Estimates, from a fitted model

Columns: ML-estimated band gap [electron volts]; ML-estimated thermal conductivity [W m⁻¹ K⁻¹]; ML-estimated incompressibility [GPa]; ML-estimated atomic volume Ω [Å³ per atom]; ML-estimated dielectric constant
Cr2PtSe4 is 0.59 1.8 68 19.17 18.4
ErCeSe3 is 1.1 0.9 72 25.9 19.6
Ag0.2Cu0.8AlSnS4 (Imma) is 1.5 1.4 80 19.09 14.1
ErCu0.85Zn0.15PO is 1.3 3.8 117 14.77 19.3
Al0.12Ga0.38In0.5P0.3As0.7 is 1.3 4.2 70 24.3 13.1
Ba(AgSe)2 is 1.6 0.64 46.9 25.9 14.3
Na2CdPbS4 is 2.1 1.3 30.1 24.5 13.9
Zr0.06C0.94N is 3.8 26 51 12.26 6.3